Output of a DFT surrogate for known or invented materials

## ReCuCo2 [Cmcm]
ML-r2SCAN results
estimated band gap Eg: 0.00 eV

## Al5As3Se3 [No. 25]
ML-r²SCAN+rVV10 results
estimated band gap Eg: 1.65 eV